Predictions of a model fitted to DFT (not simulated directly)

| compound | method | remark | n-type barrier height [eV] |
|---|---|---|---|
| hexagonal WC(11-20) on cubic CdF2(111), coincidence cell 3 | ML-r2SCAN+rVV10 with HSE06 band edges | this method failed a lab check | 0.27 |
| I4/mmm NbPd3(112) on I41/amd LuVO4(100) | ML-r2SCAN+rVV10 with HSE06 band edges | this method failed a lab check | 0.53 |
| Pm-3m PrCd(100) on R-3 NaBiO3(0001) | ML-r2SCAN+rVV10 with HSE06 band edges | this method failed a lab check; 4f levels left out | -0.73 |
| FeB-type ZrGe(110) on fluorite ThO2(111) | ML-r2SCAN+rVV10 with HSE06 band edges | this method failed a lab check | 1.94 |
| Fm-3m Au(111) on P4/nmm NdOBr(001) | ML-r2SCAN+rVV10 with HSE06 band edges | this method failed a lab check; 4f levels left out | 2.36 |
| fcc Cu(111) on rhombohedral RbErO2(10-14) | ML-r2SCAN+rVV10 with HSE06 band edges | this method failed a lab check; 4f levels left out | 2.28 |
| rhombohedral Ti2O3(0001) on rhombohedral CdCl2(0001), coincidence cell 2 | ML-r2SCAN+rVV10 with HSE06 band edges | this method failed a lab check | 0.07 |
| rock-salt ThSe(100) on cubic Cs2PtCl6(100) | ML-r2SCAN+rVV10 with HSE06 band edges | this method failed a lab check | 0.99 |